# Machine-learning estimates for known or invented materials

We ran an ML model of a learned potential on amorphous Sb65Al35 oxynitride with 12% N and found that its mass per unit volume is 4.51 g/cm^3.